Formula	Symmetry	Functional	Result
Bi3NbO7	P-1	ML-r²SCANh	ε_inf 5.69
La2N3H3	C2/m, #12	ML-r2SCAN	r2SCAN-calculated ε_inf 5.25
sodium yttrium aluminum carbide (NaY2Al7C7)	R3m, #160	ML-HSE06	ε_inf 8.1
hexagonal Nd(OH)3	-	ML-r2SCAN	ε_inf 3.15
LiAcTh2N4	Cmcm	ML-PBE0	ε_inf 6.66
Sb2Te2S	Pnma	ML-HSE06	ε_inf 23.8
scandium niobium oxide (ScNbO4)	Pnc2, #30	ML-HSE06, on the structure from r²SCAN+U	ε_∞ (HSE06) 4.62
sodium magnesium zirconium selenide (Na2MgZrSe4)	P2/m, #10	ML-HSE06	ε_inf 6.24
zinc gallium oxide (ZnGa4O7)	Pmn2_1, #31	ML-r2SCAN	ε_inf 3.19
lanthanum technetium oxide (LaTcO5)	P4/nmm, #129	ML-r2SCAN	r2SCAN-calculated ε_inf 3.59
orthorhombic ZrMo2O8	-	ML-r2SCAN	ε_inf 3.56
barium radium bismuth oxide (Ba2RaBi6O12)	P-1, #2	ML-r2SCAN	ε_inf 4.60